Surrogate-model predictions for real and hypothetical materials:

Compound, Space group, Case, Method, Result
Ca4TbO10Ga3, "Cmce, #64", -, ML-r2SCAN meta-GGA, sum of IR intensities 12203 km/mol
Ba7CaCu4Te12, Cm, at 300 K, ML-r2SCAN+rVV10, median group velocity of heat-carrying phonons 1.51 km/s